Properties predicted by machine learning for materials that may not exist (not calculations)

- tetragonal C$_{12}$H$_{12}$ZnICdBa$_{8}$ (#85): ML-r2SCAN+rVV10 bulk modulus 40.8 GPa